README: all listed values are machine-learned estimates of what the stated method would give and should not be cited as calculations or measurements. Some random noise has been added.

For the Au(111)-on-rock salt-type NbC(110) interface carrying 7.1 atoms/nm² of F (remark: not checked against measurements), we find the ML-estimated r2SCAN relaxed work of separation (cost per unit area of detaching the film, with the impurity on the more favourable face) to be about 0.1 J/m².
Next is an interstitial Co atom added to a vacant site bordered by two In in substitutional positions in germanium, where ML-estimated HSE06 puts the attachment energy (one extra neutral interstitial joining a neutral cluster, positive if bound) at 1.92 eV.
The predicted full dissociation energy (cost of separating the cluster into a vacancy and individual dopants, all neutral) for the vacancy-centred Te2NV cluster in Si (Fd-3m), using ML-estimated HSE06, is about 8.1 eV.
ML-estimated HSE06 predicts the binding energy (energy released when two neutral defects form a neutral pair) for a defect pair in wurtzite AlN with Bi at a site normally held by Al next to one Cl atom in place of a host N atom to be about 1.1 eV.
This section concerns the Al(111)/MoSi2(001) (molybdenum disilicide structure) interface with 1.3e15 S atoms per square centimetre (remark: this method has passed no lab check, and failed one on pairs that react), whose relaxed interfacial work of separation in ML-estimated r2SCAN+rVV10 is about 1.9 J/m2.
When Mo on the Si sublattice paired with S substituting for Si at nearest-neighbour distance in silicon is treated with ML-estimated HSE06, the binding energy (drop in energy from two distant neutral defects to one neutral pair) is 2.2 eV.
